# Values estimated by a neural network for materials that may not exist

Within ML-r2SCAN with HSE06's shift, non-crystalline Si20.8Pb13.5Al4.2O61.5 (remark: a learned potential made the glass; this method failed a lab check) is found to have a predicted optical band gap (Tauc) of 4.30 eV.

amorphous Si89Ge11 oxynitride with 23% N was studied in ML-r2SCAN with HSE06's shift (remark: a learned potential made the glass; this method failed a lab check), where its predicted optical band gap (Tauc) equals 5.02 eV.